* Co6AuGa2 in Immm: ML-DFT-r2SCAN Fermi-level density of states 0.61 per eV per atom
* GaZr4AsN2 in P-6m2, No. 187: ML-DFT-r2SCAN Fermi-level density of states 0.32 per eV per atom
* Sn2RhY3 in P-6, No. 174: ML-DFT-r2SCAN Fermi-level density of states 0.41 per eV per atom
* ThRu4B4 in I41/acd: ML-DFT-r2SCAN Fermi-level density of states 0.15 per eV per atom
* Ti4B6MoO in Cmmm, No. 65: ML-DFT-r2SCAN Fermi-level density of states 0.24 per eV per atom
* CrCs2Br4 in I4/mmm, No. 139: ML-r2SCAN+U+rVV10 Fermi-level density of states 0.10 per eV per atom
* MgZn2Pd8 in C2/m, No. 12: ML-DFT-r2SCAN Fermi-level density of states 0.45 per eV per atom
* MgIrV4 in Cmcm: ML-DFT-r2SCAN Fermi-level density of states 0.64 per eV per atom
* VIn4Zn5 in P63/mmc, No. 194: ML-DFT-r2SCAN Fermi-level density of states 0.34 per eV per atom
* LaYbSe3 in Cmcm: ML-DFT-r2SCAN Fermi-level density of states 0.26 per eV per atom
* Mo2ScZrP8 in Pmc21, No. 26: ML-DFT-r2SCAN Fermi-level density of states 0.27 per eV per atom
* RhMn2Mg6O in Fm-3m, No. 225: ML-DFT-r2SCAN Fermi-level density of states 0.30 per eV per atom